Surrogate-model predictions

We ran estimated r²SCAN+rVV10 on a Nb₃Si(110) (P4₂/n)/Nb₅N₆(101̄2) (P6₃/mcm) junction and found that its ideal work of separation is 4.75 J/m².
We ran estimated r²SCAN+rVV10 on an AlGaAs₂(100) (P4̄m2) [zincblende (110)]/RuIn₃(101) (P4₂/mnm) junction and found that its ideal work of separation is 1.53 J/m².